an ML model of a dielectric-dependent hybrid + SOC predicts that a BiAlO$_3$/AgTaO$_3$ heterostructure, (001) orientation, at the in-plane lattice constant of Ba$_{0.5}$Ca$_{0.5}$HfO$_3$ (remark: this method failed a lab check) has an electron barrier from the first layer into the second of 0.66 eV.

an ML model of a dielectric-dependent hybrid + SOC gives a β-Al$_{0.5}$In$_{0.25}$Ga$_{1.25}$O$_3$/β-Al$_{0.5}$In$_{0.5}$GaO$_3$ heterostructure, ($\bar{2}$01) orientation, at the in-plane lattice constant of β-Al$_{0.5}$In$_{0.5}$GaO$_3$ (remark: this method failed a lab check) an electron barrier from the first layer into the second of -0.06 eV.

an ML model of a dielectric-dependent hybrid + SOC predicts that KNbO3/Ba0.5Sr0.5Zr0.75Sn0.25O3 on SrHf0.75Ti0.25O3(001) (remark: this method failed a lab check) has an electron barrier from the first layer into the second of 2.72 eV.

an ML model of a dielectric-dependent hybrid + SOC predicts that LaInO3/Ba0.5Sr0.5TiO3 on PbSnO3(001) (remark: this method failed a lab check) has an electron barrier from the first layer into the second of -1.53 eV.

an ML model of a dielectric-dependent hybrid + SOC predicts that a NaSbO$_3$/SrZrO$_3$ heterostructure, (001) orientation, at the in-plane lattice constant of PbSnO$_3$ (remark: this method failed a lab check) has an electron barrier from the first layer into the second of 3.25 eV.

an ML model of a dielectric-dependent hybrid + SOC predicts that a PbSn$_{0.5}$Ti$_{0.5}$O$_3$/BaTiO$_3$ heterostructure, (001) orientation, at the in-plane lattice constant of KNbO$_3$ (remark: this method failed a lab check) has an electron barrier from the first layer into the second of -0.54 eV.

an ML model of a dielectric-dependent hybrid + SOC predicts that an AgTaO$_3$/AgSbO$_3$ heterostructure, (001) orientation, at the in-plane lattice constant of SrGeO$_3$ (remark: this method failed a lab check) has an electron barrier from the first layer into the second of -2.15 eV.

an ML model of a dielectric-dependent hybrid + SOC gives AgTaO3/Sr0.5Ca0.5SnO3 on PrScO3(001) (remark: this method failed a lab check) an electron barrier from the first layer into the second of 0.12 eV.

an ML model of a dielectric-dependent hybrid + SOC gives a Ba$_{0.5}$Sr$_{0.5}$ZrO$_3$/BaHf$_{0.25}$Sn$_{0.75}$O$_3$ heterostructure, (001) orientation, at the in-plane lattice constant of BiYO$_3$ (remark: this method failed a lab check) an electron barrier from the first layer into the second of -1.24 eV.

an ML model of a dielectric-dependent hybrid + SOC gives a Ba$_{0.5}$Sr$_{0.5}$TiO$_3$/K$_{0.5}$Na$_{0.5}$SbO$_3$ heterostructure, (001) orientation, at the in-plane lattice constant of LaLuO$_3$ (remark: this method failed a lab check) an electron barrier from the first layer into the second of -1.83 eV.

an ML model of a dielectric-dependent hybrid + SOC predicts that a KNbO$_3$/Sr$_{0.5}$Pb$_{0.5}$Zr$_{0.75}$Ti$_{0.25}$O$_3$ heterostructure, (001) orientation, at the in-plane lattice constant of SrZrO$_3$ (remark: this method failed a lab check) has an electron barrier from the first layer into the second of 1.31 eV.

an ML model of a dielectric-dependent hybrid + SOC predicts that a β-Al$_{0.75}$In$_{0.5}$Ga$_{0.75}$O$_3$/β-Ga$_2$O$_3$ heterostructure, (001) orientation, at the in-plane lattice constant of β-Al$_{0.25}$In$_{0.25}$Ga$_{1.5}$O$_3$ (remark: this method failed a lab check) has an electron barrier from the first layer into the second of -0.11 eV.

an ML model of a dielectric-dependent hybrid + SOC predicts that a KTaO$_3$/BaSnO$_3$ heterostructure, (001) orientation, at the in-plane lattice constant of LaInO$_3$ (remark: this method failed a lab check) has an electron barrier from the first layer into the second of -0.76 eV.

an ML model of a dielectric-dependent hybrid + SOC gives a PbHf$_{0.25}$Ge$_{0.75}$O$_3$/Y$_{0.5}$Bi$_{0.5}$ScO$_3$ heterostructure, (001) orientation, at the in-plane lattice constant of SrTiO$_3$ (remark: this method failed a lab check) an electron barrier from the first layer into the second of 1.37 eV.

an ML model of a dielectric-dependent hybrid + SOC gives a β-(In$_{0.125}$Ga$_{0.875}$)$_2$O$_3$/β-AlIn$_{0.25}$Ga$_{0.75}$O$_3$ heterostructure, (010) orientation, at the in-plane lattice constant of β-Al$_{0.75}$In$_{0.5}$Ga$_{0.75}$O$_3$ (remark: this method failed a lab check) an electron barrier from the first layer into the second of 0.80 eV.

an ML model of a dielectric-dependent hybrid + SOC gives an AgTaO$_3$/Ba$_{0.5}$Pb$_{0.5}$TiO$_3$ heterostructure, (001) orientation, at the in-plane lattice constant of SrHfO$_3$ (remark: this method failed a lab check) an electron barrier from the first layer into the second of -0.41 eV.

an ML model of a dielectric-dependent hybrid + SOC gives a K$_{0.5}$Na$_{0.5}$TaO$_3$/NaTaO$_3$ heterostructure, (001) orientation, at the in-plane lattice constant of PrScO$_3$ (remark: this method failed a lab check) an electron barrier from the first layer into the second of 0.20 eV.

an ML model of a dielectric-dependent hybrid + SOC gives a LaGaO$_3$/BiGaO$_3$ heterostructure, (001) orientation, at the in-plane lattice constant of LaGaO$_3$ (remark: this method failed a lab check) an electron barrier from the first layer into the second of -1.47 eV.

an ML model of a dielectric-dependent hybrid + SOC gives a BaTiO$_3$/KNb$_{0.25}$Sb$_{0.75}$O$_3$ heterostructure, (001) orientation, at the in-plane lattice constant of KTa$_{0.5}$Nb$_{0.5}$O$_3$ (remark: this method failed a lab check) an electron barrier from the first layer into the second of -0.82 eV.

an ML model of a dielectric-dependent hybrid + SOC gives a PbTiO$_3$/LaAlO$_3$ heterostructure, (001) orientation, at the in-plane lattice constant of K$_{0.5}$Ag$_{0.5}$SbO$_3$ (remark: this method failed a lab check) an electron barrier from the first layer into the second of 1.98 eV.

an ML model of a dielectric-dependent hybrid + SOC predicts that a La$_{0.5}$Y$_{0.5}$GaO$_3$/NaSbO$_3$ heterostructure, (001) orientation, at the in-plane lattice constant of BiGa$_{0.75}$Sc$_{0.25}$O$_3$ (remark: this method failed a lab check) has an electron barrier from the first layer into the second of -3.23 eV.

an ML model of a dielectric-dependent hybrid + SOC predicts that a β-AlGaO$_3$/β-Al$_{0.5}$In$_{0.5}$GaO$_3$ heterostructure, (001) orientation, at the in-plane lattice constant of β-Al$_{1.25}$In$_{0.5}$Ga$_{0.25}$O$_3$ (remark: this method failed a lab check) has an electron barrier from the first layer into the second of -0.87 eV.

an ML model of a dielectric-dependent hybrid + SOC predicts that a CaSnO$_3$/LaGa$_{0.25}$Sc$_{0.75}$O$_3$ heterostructure, (001) orientation, at the in-plane lattice constant of BaGeO$_3$ (remark: this method failed a lab check) has an electron barrier from the first layer into the second of 2.02 eV.

an ML model of a dielectric-dependent hybrid + SOC predicts that a LaSc$_{0.75}$In$_{0.25}$O$_3$/BaSn$_{0.5}$Ge$_{0.5}$O$_3$ heterostructure, (001) orientation, at the in-plane lattice constant of KTaO$_3$ (remark: this method failed a lab check) has an electron barrier from the first layer into the second of -4.04 eV.